| compound | theory | remark | result |
|---|---|---|---|
| InAs/Al0.375Ga0.625As0.0625Sb0.9375 heterojunction grown on AlSb(001) | ML-HSE06 + spin-orbit coupling | this method failed a lab check | valence band offset Ev(InAs) − Ev(Al0.375Ga0.625As0.0625Sb0.9375) -0.37 eV |
| Al0.8125Ga0.1875As0.75Sb0.25/ZnTe0.4375Se0.5625 heterojunction grown on GaAs(001) | ML-HSE06 + spin-orbit coupling | this method failed a lab check | valence band offset Ev(Al0.8125Ga0.1875As0.75Sb0.25) − Ev(ZnSe0.5625Te0.4375) 0.35 eV |
| Ge0.25Si0.75/ZnSe0.8125S0.1875 heterojunction grown on InP(110) | ML-HSE06 + spin-orbit coupling | this method failed a lab check | valence band offset Ev(Si0.75Ge0.25) − Ev(ZnS0.1875Se0.8125) 1.04 eV |
| MgSe0.6875S0.3125/Hg0.1875Mg0.8125S0.0625Se0.9375 heterojunction grown on InAs(110) | ML-HSE06 + spin-orbit coupling | this method failed a lab check | valence band offset Ev(MgS0.3125Se0.6875) − Ev(Hg0.1875Mg0.8125S0.0625Se0.9375) -0.42 eV |